formula; space group; system; theory; remark; result
cubic LaAlO3 (100)/tetragonal Ba2PbO4 (001) stack; -; -; ML-r²SCAN+rVV10; this method failed a lab check; interface separation energy 2.65 J m⁻²
W3S4; P6_3/m; (0001) slab; ML-RPBE; -; RPBE Ead(CH3) 0.28 eV
trigonal Pr2O3 (0001)/γ-Bi2MoO6 (100) stack, lattice match 2; -; -; ML-r²SCAN+rVV10; this method failed a lab check; interface separation energy 1.42 J m⁻²
largely disordered CdSc/a-ZrO2; -; -; ML-DFT (r2SCAN); a learned potential made the glass; unrelaxed work of adhesion 4.06 J m⁻²
V5Fe4Ru; Pmmm; -; ML-DFT (r2SCAN); -; plasma frequency 4.27 eV
crystalline Ta3Al/a-SiO2; -; -; ML-DFT (r2SCAN); "a learned potential made the glass; this method failed a lab check"; effective work function (EWF) 4.00 eV
Sm2CdO4; Pna2_1; -; ML-DFT (PBEsol); -; compression modulus 122 GPa
Sc2GaC2F; P6_3mc; -; ML-DFT (r2SCAN); -; average linear thermal expansivity at T = 300 K 8.5 ppm/°C
melt-quenched amorphous Si23Sb19Te58 (at.%); -; -; ML-DFT (r2SCAN); a learned potential made the glass; DC dielectric constant 17.7
NdTa2O6F; Imma; (101) slab; ML-DFT (r2SCAN); -; surface energy per unit area 1.07 J m⁻²
Co4Cu; I4/m; -; ML-DFT (r2SCAN); -; plasma frequency 7.03 eV
V2Re2AgSn; R-3m; (11-20) slab; ML-DFT (r2SCAN); -; surface energy per unit area 1.82 J m⁻²
amorphous Si35Ge27Ga38; -; -; ML-r²SCAN+rVV10; a learned potential made the glass; E 94 GPa
Ba0.5Ca0.5HfO3–Ba0.5Pb0.5Zr0.75Hf0.25O3 heterointerface (substrate: LaScO3(001)); -; -; an ML model of a dielectric-dependent hybrid + SOC; this method failed a lab check; conduction-band edge of the second layer above that of the first layer -1.02 eV
Ag2MnS2; P4_2/nmc; -; ML-r²SCAN, averaged at 300 K, over all directions; -; avg. mh* 1.22 m_e
LuVO4; I4_1/a; nitrogen at the oxygen position; ML-r²SCAN with HSE06 band edges; further charges may be stable; transition level ε(+/0) measured from the VBM 1.84 eV